ML-r2SCAN shifted to the HSE06 gap predicts that F4PdSr (space group I4/mcm) has a linear absorption coefficient (direct transitions, 589 nm) of 0 per μm.
ML-r2SCAN+U predicts that BiFeO5Y (space group P2_1) (at 300 K) has a lattice thermal diffusivity of 0.9 mm²/s.
ML-DFT (r2SCAN) gives Y4MgPt2Au (space group R-3m) a dielectric loss factor ε″ at 633 nm wavelength of 9.
ML-DFT (r2SCAN) gives MgAuAs (space group P63mc) an interconnect figure of merit ρλ of 83 ×10⁻¹⁶ Ω m².